# Predictions of a model fitted to DFT for known or invented materials

[ML-r²SCAN+U shifted to the HSE06 gap] Ca1 F9 K3 Ni2 in P3̄m1: predicted onset–gap separation (E_onset − E_gap) = 0.126 eV
[ML-r²SCAN+U shifted to the HSE06 gap] Cr1 O8 Rb1 W2 in P3̄m1: predicted onset–gap separation (E_onset − E_gap) = 0.186 eV
[ML-r²SCAN shifted to the HSE06 gap] Dy1 S3 Sc1 in Pnma (remark: 4f levels left out): predicted onset–gap separation (E_onset − E_gap) = 0.374 eV
[ML-r²SCAN+U shifted to the HSE06 gap] Cr1 O6 Sn1 Sr2 in P4/mmm: predicted onset–gap separation (E_onset − E_gap) = 0.314 eV
[ML-r²SCAN+rVV10 shifted to the HSE06 gap] Sr5La2P8Se14 in Pm: predicted onset–gap separation (E_onset − E_gap) = 0.394 eV
[ML-r²SCAN shifted to the HSE06 gap] Be1 O24 Pt3 S6 in R3: predicted onset–gap separation (E_onset − E_gap) = 0.014 eV
[ML-r²SCAN+rVV10 shifted to the HSE06 gap] C₁₆H₁₂Cl₆Te₂ in P2₁/c: predicted onset–gap separation (E_onset − E_gap) = 0.082 eV
[ML-r²SCAN+rVV10 shifted to the HSE06 gap] C₆H₄F₂CuN₂S in P2₁/m: predicted onset–gap separation (E_onset − E_gap) = 0.067 eV
[ML-r²SCAN shifted to the HSE06 gap] F14 Mg4 Zn3 in P6̄2m: predicted onset–gap separation (E_onset − E_gap) = 0.612 eV
[ML-r²SCAN+U shifted to the HSE06 gap] As6 Cr1 Fe3 O24 Sb2 in R3: predicted onset–gap separation (E_onset − E_gap) = 0.063 eV
[ML-r²SCAN shifted to the HSE06 gap] Cl6 H4 La2 N2 Pt1 in P4̄m2: predicted onset–gap separation (E_onset − E_gap) = 0.428 eV
[ML-r²SCAN shifted to the HSE06 gap] As1 La1 Se3 in Pna2₁: predicted onset–gap separation (E_onset − E_gap) = 0.195 eV
[ML-r²SCAN+rVV10 shifted to the HSE06 gap] Ag3 Cl4 Cu1 in Pmn2₁: predicted onset–gap separation (E_onset − E_gap) = 0.124 eV
[ML-r²SCAN shifted to the HSE06 gap] Cd2 Ni2 O8 Pd1 Pt1 in C2/c: predicted onset–gap separation (E_onset − E_gap) = 0.375 eV
[ML-r²SCAN+U shifted to the HSE06 gap] Na2MnF6 in P63mc: predicted onset–gap separation (E_onset − E_gap) = 0.119 eV
[ML-r²SCAN shifted to the HSE06 gap] As6 Ca1 O24 Th4 in C2: predicted onset–gap separation (E_onset − E_gap) = 0.367 eV
[ML-r²SCAN+rVV10 shifted to the HSE06 gap] MgCd4S5 in Ima2: predicted onset–gap separation (E_onset − E_gap) = 0.036 eV
[ML-r²SCAN shifted to the HSE06 gap] B2 Ba2 O6 Zn1 in Pna2₁: predicted onset–gap separation (E_onset − E_gap) = 0.554 eV
[ML-r²SCAN shifted to the HSE06 gap] Ba6HfO8 in Fm-3m: predicted onset–gap separation (E_onset − E_gap) = 0.254 eV
[ML-r²SCAN shifted to the HSE06 gap] F18 Hf1 Sn1 Zr3 in P1: predicted onset–gap separation (E_onset − E_gap) = 0.059 eV
[ML-r²SCAN+rVV10 shifted to the HSE06 gap] Br2 Cl6 O1 V2 in P2: predicted onset–gap separation (E_onset − E_gap) = 0.063 eV
[ML-r²SCAN+rVV10 shifted to the HSE06 gap] Br8 Sr1 Tl2 in C2/m: predicted onset–gap separation (E_onset − E_gap) = 0.113 eV
[ML-r²SCAN shifted to the HSE06 gap] IrPTe in Pmn21: predicted onset–gap separation (E_onset − E_gap) = 0.993 eV
[ML-r²SCAN shifted to the HSE06 gap] At1 K1 O6 Th2 in R3̄: predicted onset–gap separation (E_onset − E_gap) = 0.358 eV
[ML-r²SCAN+rVV10 shifted to the HSE06 gap] Y4Ru4Cl3F21 in C2/m: predicted onset–gap separation (E_onset − E_gap) = 0.056 eV
[ML-r²SCAN+U shifted to the HSE06 gap] Ba3 Cr2 Hf6 O39 V8 in I4̄2d: predicted onset–gap separation (E_onset − E_gap) = 0.139 eV
[ML-r²SCAN+U shifted to the HSE06 gap] Mn1 Nb6 Ni2 O24 Ti3 in R3: predicted onset–gap separation (E_onset − E_gap) = 0.076 eV
[ML-r²SCAN+rVV10 shifted to the HSE06 gap] Ag2 Br1 Hg1 I3 in P4/ncc: predicted onset–gap separation (E_onset − E_gap) = 0.092 eV
[ML-r²SCAN shifted to the HSE06 gap] Ba1 K1 O4 Os1 in I4̄: predicted onset–gap separation (E_onset − E_gap) = 0.156 eV
[ML-r²SCAN+rVV10 shifted to the HSE06 gap] O5H6N2 in P212121: predicted onset–gap separation (E_onset − E_gap) = 0.072 eV
[ML-r²SCAN+rVV10 shifted to the HSE06 gap] bismuth tellurium iodide in P3m1: predicted onset–gap separation (E_onset − E_gap) = 0.139 eV
[ML-r²SCAN+U shifted to the HSE06 gap] Lu4Cr4Te3WO24 in P-1: predicted onset–gap separation (E_onset − E_gap) = 0.266 eV